Machine-learning estimates, not calculations

When the O_i defect and one Nb atom in place of a host Ga atom side by side in β-Ga2O3 is calculated with ML-predicted HSE06, the pair binding energy (Nb_Ga(+1) + O_i(-1) → Nb_Ga–O_i(0)) is 2.4 eV. When the nearest-neighbour configuration of Lu at a site normally held by C and As at a site normally held by C in 4H-SiC is calculated with estimated HSE06, the pair binding energy at total charge +1 is 0.24 eV. We ran ML-HSE06 on Sb on the Si sublattice and one Cu atom in place of a host Si atom side by side in diamond cubic Si in Fd-3m and found that its pair binding energy at total charge -1 is 1.21 eV. When the 1NN complex of F at an interstitial site with the Li interstitial in alpha-Al2O3 in R-3c is calculated with ML-HSE06, the binding energy with the Fermi level at mid-gap is 0.88 eV. When one Si atom in place of a host O atom and Mg on the Hf sublattice on neighbouring sites in monoclinic HfO2 is calculated with estimated HSE06, the binding energy (positive if they attract) (Mg_Hf(-2) + Si_O(+6) → Mg_Hf–Si_O(+4)) is 4.28 eV. We ran ML-HSE06 on the Be_C-Be_C pair in diamond and found that its binding energy (positive if they attract) (Be_C(-1) + Be_C(-1) → Be_C–Be_C(-2)) is 1.24 eV. We ran ML-predicted HSE06 on a sodium interstitial beside tellurium substituting for oxygen in wurtzite ZnO and found that its fixed-charge binding energy for Te_O(0) + Na_i(+1) → Te_O–Na_i(+1) is 0.26 eV. When a germanium atom occupying a hafnium site next to an extra, interstitial oxygen atom in Hf0.5Zr0.5O2 in hafnia's polar orthorhombic form, with Hf and Zr in alternate (001) planes is calculated with ML-predicted HSE06, the neutral binding energy is 0.53 eV. When the nearest-neighbour configuration of the N_i defect and substitutional Sb on the Ge site in diamond-cubic Ge in Fd-3m is calculated with estimated HSE06, the E_B (neutral) is 0.77 eV. When substitutional strontium on the zirconium sublattice next to interstitial cobalt in zircon, ZrSiO4 is calculated with ML-predicted HSE06, the reaction energy gain for Sr_Zr(-2) + Co_i(-1) → Sr_Zr–Co_i(-3) is -0.22 eV. We ran ML-predicted HSE06 on one Co atom in an interstitial position and the Li interstitial on neighbouring sites in rutile SnO2 and found that its binding energy with the Fermi level at the valence band's top is -0.88 eV. We ran ML-estimated HSE06 on the Nb_Sc-Y_Sc complex in bixbyite Sc2O3 and found that its binding energy (positive if they attract) (Nb_Sc(0) + Y_Sc(0) → Nb_Sc–Y_Sc(0)) is 0.17 eV. When the As_Ge substitutional defect with Fe occupying one Ge site as its nearest neighbour in rutile GeO2 is calculated with ML-predicted HSE06, the binding energy in the neutral charge state is 2.98 eV. When a nearest-neighbor pair of scandium substituting for boron and substitutional beryllium on the boron sublattice in zinc-blende BAs is calculated with ML-predicted HSE06, the binding energy at E_F = the valence band's top is 0.27 eV. We ran ML-estimated HSE06 on As on Ga's site next to interstitial Ga in wurtzite GaN and found that its charge-conserving binding energy for As_Ga(0) + Ga_i(+1) → As_Ga–Ga_i(+1) is 1.63 eV. We ran ML-predicted HSE06 on Y occupying one Ga site directly beside Re substituting for In in crystalline InGaZnO4, with Ga and Zn ordered in rows and found that its energy lowering upon pairing, Re_In(0) + Y_Ga(0) → Re_In–Y_Ga(0) is 0.18 eV.